Machine-learning estimates, not calculations

According to ML-predicted r2SCAN+rVV10, Fd-3m Ti2C(111) on F-43m CuI(110) (remark: this method failed a lab check: work of separation) has an interfacial work of separation of 2.25 J/m2.